Compound; Space group; Case; Theory; Remark; Result
thoreaulite (O6SnTa2); -; -; ML-DFT (r2SCAN); -; direction-averaged coefficient of linear thermal expansion (CLTE) at 300 K 4.7 ppm/K
AlGe4La2Mn3; P-4m2, No. 115; -; ML-DFT (r2SCAN); -; K0 79 GPa
HfRu3 on Si(111); -; -; ML-DFT (r2SCAN); -; energy per unit interface area -0.76 J/m2
O3PoSr; R3c, No. 161; -; ML-DFT (r2SCAN); -; rigidity modulus 19.9 GPa
ZrNi2Si2/ZnO(0001) interface; -; -; ML-DFT (r2SCAN); -; energy per unit interface area -1.57 J/m2
Ni2Si(001) on a cubic SrZrO3(100) substrate, lattice match 3; -; -; ML-r2SCAN+rVV10; this method failed a lab check; W_sep 1.82 J/m2
amorphous Al47Ti41Hf12 oxide; -; -; ML-DFT (r2SCAN); a learned potential made the glass; low-frequency dielectric constant 17.0
RbAu(100)/Ca2SnO4(010) stack, lattice match 2; -; -; ML-r2SCAN+rVV10 with HSE06 band edges; -; valence-band edge of the film above that of the substrate 2.35 eV
Ac2Hg2Sn3; Cmmm, No. 65; -; ML-DFT (r2SCAN); -; bulk resistivity at room temperature 52 μΩ·cm
Gd2O6Te; P212121, No. 19; -; ML-DFT (r2SCAN); -; hole effective mass 14.2 m_e
Sc2IrGa8; P4/mmm; (221) surface; ML-DFT (r2SCAN); -; E_surf 1.07 J/m2
glassy Si0.54Sr0.27Mg0.19O1.54; -; -; ML-r2SCAN+rVV10; a learned potential made the glass; Young modulus 72 GPa
Lu2SI2; P-3m1; (0001) surface; ML-r2SCAN+rVV10; -; E_vac − EF 3.45 eV
BiMg14Rh; P-6m2, No. 187; -; ML-DFT (r2SCAN); -; intraband plasma frequency 4.28 eV
Ta4CN4; I4/m; -; ML-DFT (r2SCAN); -; bulk resistivity at room temperature 48 μΩ·cm
Ca; P63/mmc, No. 194; dilute Se solute; ML-DFT (r2SCAN); -; enthalpy of solution from the pure element -2.69 eV
Pd2ScSiZn2; P-3m1, No. 164; -; ML-DFT (r2SCAN); -; estimated bandgap 0.00 eV
Co2SiY5; I4/mcm, No. 140; -; ML-DFT (r2SCAN); -; plasma energy ħω_p (r2SCAN) 1.73 eV
SrYScSe4; P2/m; (100) surface, from the bulk band edges; ML-hybrid DFT (HSE06); -; VBM depth below vacuum 4.63 eV
Mg5Ir5Pd5S12O18; Cm; -; ML-r2SCAN+U; -; K0 102 GPa
H8N2O13P4Ti; P-1, No. 2; -; ML-hybrid DFT (HSE06); -; static dielectric constant ε0 7.0
BeCaS2; I-42d, No. 122; (110) surface plane, from the bulk band edges; ML-hybrid DFT (HSE06); -; VBM depth below vacuum 5.79 eV
Zr-terminated orthorhombic perovskite-structured CaZrO3(010)/Cu3Au(111) interface; -; -; ML-r2SCAN+rVV10 with HSE06 band edges; -; ΦBn 2.41 eV
Ba3O12Ti4Zn; P21/m, No. 11; -; ML-r2SCANh; -; high-frequency dielectric constant 4.50
GaI8Nb; C2/m, No. 12; -; ML-r2SCAN+U+rVV10; without LO-TO splitting; top zone-centre optical mode 253 cm-1
GaHfRh2; I4/mmm, No. 139; (101) surface plane; ML-DFT (r2SCAN); -; E_vac − EF 4.53 eV
polar orthorhombic ZrO2(110)/ErAuSn(110) stack, lattice match 3; -; -; ML-r2SCAN+rVV10 with HSE06 band edges; 4f levels left out; valence-band edge of the film above that of the substrate -4.56 eV
LiV3O8; P21/m; -; ML-hybrid DFT (HSE06); -; high-frequency dielectric constant 4.61
AlOSm3; Pm-3m, No. 221; -; ML-DFT (r2SCAN); -; formation energy -1.47 eV per atom
Na2NiBr4; Cmmm; -; ML-r2SCAN+U+rVV10; -; hole effective mass 2.36 m_e
CaAl2GeN4; I-42m; -; ML-DFT (r2SCAN); without LO-TO splitting; top zone-centre optical mode 783 cm-1
4H-SiC channel with a Ga0.8Lu0.2O1.5 dielectric; -; -; ML-r2SCAN with hybrid band edges; "a learned potential made the glass; this method failed a lab check"; conduction-band edge of the insulator above that of the semiconductor -0.73 eV